# Neural-network predictions (not simulated directly)

When SnCo$_{2}$Hf$_{2}$ (Cmmm) is calculated with ML-r2SCAN meta-GGA, the heat of formation is -0.31 eV per atom.

When I4/mmm In(101) on Fm-3m MgS(100) is calculated with ML-r2SCAN+rVV10 (remark: this method failed a lab check), the work of separation is 0.41 J m-2.